Surrogate-model predictions

## zinc-blende GaAs, nearest-neighbour pair of Te at a site normally held by As and the Si_Ga substitutional defect
estimated HSE06 results
binding energy (positive if they attract) (Fermi level at the conduction band's bottom): -0.25 eV

## zinc-blende GeSi, substitutional vanadium on the Si site adjacent to substitutional B on the Ge site, long-range-ordered alloy
estimated DFT-HSE06 results
binding energy Eb for B_Ge^1- + vanadium_Si^1+ → (B_Ge-vanadium_Si)^0 (isolated defects minus complex): 0.34 eV

## Si-I, complex of a missing silicon atom and a chromium atom at an interstitial site
ML-estimated HSE06 results
binding energy of the pair in charge state -1: 2.68 eV

## Ga2O3 (C2/m), -4 state of Ni_Ga bound to a nearest-neighbour Ga vacancy, β-phase
ML-estimated r2SCAN results
migration energy: 1.93 eV

## wurtzite GaN (P63mc), Nb on the Ga site paired with a vacancy on the Ga site
ML-HSE06 results
fixed-charge binding energy (q = 0): 2.82 eV

## AlN (P63mc), Re migration by the interstitial mechanism, wurtzite, charge +2
ML-estimated HSE06 results
hopping barrier for long-range diffusion: 1.94 eV

## bulk hexagonal BN, Ga substituting for B paired with one H atom in an interstitial position at nearest-neighbour distance
ML-estimated HSE06 results
fixed-charge binding energy for Ga_B(0) + H_i(+1) → Ga_B–H_i(+1): 0.74 eV

## bixbyite In2O3, Li at a site normally held by In adjacent to an interstitial F atom
surrogate HSE06 results
stabilization energy of the pair in Li_In(-2) + F_i(-1) → Li_In–F_i(-3): -0.57 eV

## cassiterite (SnO2), Mg_Sn substitution beside a Br atom occupying an O site
estimated HSE06 results
binding energy in the neutral charge state: 3.64 eV

## B3 AlAs, complex of Mg on the Al site and a H_i interstitial
estimated HSE06 results
binding energy (positive if they attract) (Mg_Al(-1) + H_i(+1) → Mg_Al–H_i(0)): 0.75 eV

## zinc-blende CdTe, complex of substitutional Sb on the Cd sublattice and an extra, interstitial C atom
ML-predicted HSE06 results
pair binding energy (Sb_Cd(+1) + C_i(+2) → Sb_Cd–C_i(+3)): -0.51 eV

## zinc-blende GaSb, C on the Sb sublattice and Al on the Ga sublattice side by side
surrogate HSE06 results
binding energy (positive if they attract) (between neutral defects): 0.12 eV

## argutite (GeO2), 1NN complex of Te substituting for O with P on the O sublattice
estimated HSE06 results
remark: shallow levels aren't counted
depth of the +2/+1 level below the CBM: 2.25 eV

## 4H-SiC, 1NN complex of the P-on-C substitution with Se substituting for Si
ML-HSE06 results
remark: shallow levels aren't counted
transition level above valence band (+1/0): 2.99 eV

## In0.5Ga0.5As, with In and Ga in alternate (001) planes (the real alloy is mostly random), interstitial Ru atoms [+3]
ML-predicted HSE06 results
migration barrier: 1.15 eV

## tetragonal SrTiO3, Ga on the Sr sublattice paired with Ni substituting for Ti at nearest-neighbour distance
ML-estimated HSE06 results
remark: shallow levels aren't counted
transition level above valence band (+1/0): 0.94 eV

## zinc-blende InP, Ni on In's site next to O on P's site
surrogate HSE06 results
binding energy of the pair in charge state 0: 0.81 eV

## bulk 2H-MoS2, substitutional arsenic on the sulfur sublattice paired with a gallium atom occupying a molybdenum site
ML-predicted HSE06 results
remark: shallow levels aren't counted
ε(-2/-3) − E_V: 1.19 eV

## Au (Fm-3m), mobile interstitial He, fcc
ML-r2SCAN results
migration barrier: 0.17 eV

## hexagonal La2O3 (P-3m1), Si on the La sublattice next to W occupying one La site
ML-predicted HSE06 results
pair binding energy at total charge +4: 0.5 eV

## α-Al2O3, single Y atom replacing Al adjacent to one Ta atom in place of a host Al atom
estimated HSE06 results
remark: shallow levels aren't counted
transition level above valence band (-2/-3): 7.97 eV

## monoclinic HfO2, manganese substituting for hafnium paired with interstitial hydrogen
ML-HSE06 results
remark: shallow levels aren't counted
E(-1/-2) − E_VBM: 4.47 eV

## Hf0.5Zr0.5O2 in hafnia's polar orthorhombic form, with Hf and Zr in alternate (001) planes, B substituting for Hf next to an Y_Hf substitution
ML-estimated HSE06 results
complex binding energy for total charge -2: 0.2 eV

## zinc-blende ZnTe, Cl atom occupying a Te site paired with Re substituting for Zn
surrogate HSE06 results
fixed-charge binding energy for Cl_Te(+1) + Re_Zn(-1) → Cl_Te–Re_Zn(0): 0.94 eV

## α-quartz SiO2 (P3221), nearest-neighbour configuration of B on the Si sublattice and Na on the Si sublattice
ML-predicted HSE06 results
binding energy associated with B_Si(-1) + Na_Si(-3) → B_Si–Na_Si(-4): -1.79 eV

## TiO2, diffusing Fe interstitials with charge 0, rutile
estimated r2SCAN results
migration barrier: 0.68 eV

## Y2O3 (Ia-3), P interstitial [+5], bixbyite
ML-HSE06 results
migration barrier: 2.76 eV

## Cu2O (Pn-3m), nearest-neighbor pair of a Sr_Cu substitution and Na in place of one Cu atom
ML-estimated HSE06 results
remark: shallow levels aren't counted
+1/-1 ionization level above the VBM: 1.86 eV

## hafnon, HfSiO4, 1NN complex of La at a site normally held by Hf with an extra Cl atom between lattice sites
ML-estimated HSE06 results
neutral complex dissociation energy: 3.68 eV

## CaF2, F-site N with an adjacent F vacancy in the -1 charge state, fluorite-type
ML-r2SCAN results
migration barrier: 1.51 eV

## α-SnO (P4/nmm), oxygen vacancy beside chlorine on the oxygen site
ML-predicted HSE06 results
complex binding energy for total charge +3: -0.12 eV

## TiC, Zr_Ti + V_Ti complex, rock-salt
surrogate r2SCAN results
kinetic barrier to long-range diffusion: 5.28 eV